Output of a DFT surrogate for real and hypothetical materials (not simulated directly).

Mg3Cd2Se5 [I-4m2] by ML-r2SCAN+rVV10 (remark: without LO-TO splitting) -> highest zone-center phonon 319 cm⁻¹
cesium tetraphenylborate (C24H20BCs) [I-42m, No. 121] by ML-r2SCAN+rVV10 (remark: without LO-TO splitting) -> highest zone-center phonon 3184 cm⁻¹
Li4VO4F [Cc, No. 9] by ML-r²SCAN (remark: without LO-TO splitting) -> highest zone-center phonon 894 cm⁻¹
InGeSiSb [Pmn21, No. 31] by ML-r2SCAN+rVV10 (remark: without LO-TO splitting) -> highest zone-center phonon 381 cm⁻¹
Be3InGaO6 [R3m] by ML-r²SCAN (remark: without LO-TO splitting) -> highest zone-center phonon 897 cm⁻¹
RbCr5Se8 [C2/m, No. 12] by ML-r²SCAN (remark: without LO-TO splitting) -> highest zone-center phonon 293 cm⁻¹
La2BeGa2O7 [P-421m, No. 113] by ML-r²SCAN (remark: without LO-TO splitting) -> highest zone-center phonon 850 cm⁻¹
AuCrSe4 [P2/m] by ML-r²SCAN (remark: without LO-TO splitting) -> highest zone-center phonon 274 cm⁻¹
HfZrPo2O3 [R-3m, No. 166] by ML-r²SCAN (remark: without LO-TO splitting) -> highest zone-center phonon 633 cm⁻¹
NiV3(PO4)6 [P321, No. 150] by ML-r2SCAN+U (remark: without LO-TO splitting) -> highest zone-center phonon 1213 cm⁻¹
BaCa2MgSi2O8 [P-3m1, No. 164] by ML-r²SCAN (remark: without LO-TO splitting) -> highest zone-center phonon 1019 cm⁻¹
K2MgF4 [P4/mmm, No. 123] by ML-r²SCAN (remark: without LO-TO splitting) -> highest zone-center phonon 483 cm⁻¹
AlGa7F24 [Cm] by ML-r²SCAN (remark: without LO-TO splitting) -> highest zone-center phonon 728 cm⁻¹
Sr2Ca2As2Se [Fd-3m] by ML-r2SCAN+rVV10 (remark: without LO-TO splitting) -> highest zone-center phonon 238 cm⁻¹
BaAsO3 [P21/c, No. 14] by ML-r²SCAN (remark: without LO-TO splitting) -> highest zone-center phonon 860 cm⁻¹
HoEr7Sc7Te2S21 [Pnma] by ML-r2SCANh (remark: without LO-TO splitting) -> highest zone-center phonon 382 cm⁻¹